Machine-learning estimates, not calculations

[estimated r²SCAN+rVV10] LuRh2(110) [Fd-3m]/InGaAs2(100) [P-4m2] [zincblende (110)] interface (remark: this method failed a lab check: work of separation): work of interfacial separation = 2.7 J m-2